Estimates, from a fitted model

Gd₂Co₂Se₂O₃: ML-estimated fundamental gap = 1.29 electron volts